Estimates from a network trained on simulations

With ML-HSE06, we obtain for orthorhombic BiCrSe<sub>2</sub> [Pmma, No. 51] an estimated band gap of 0.00 eV.

With ML-HSE06, we obtain for rhombohedral Na<sub>2</sub>HgCdF<sub>6</sub> [R3, No. 146] an estimated band gap of 4.12 eV.

With ML-HSE06, we obtain for Cr2TiO8 [Cmm2] an estimated band gap of 2.60 eV.

Calculations on monoclinic Cu<sub>4</sub>Zn<sub>5</sub>Ga [C2/m, No. 12] with ML-HSE06 yield an estimated band gap of 0.00 eV.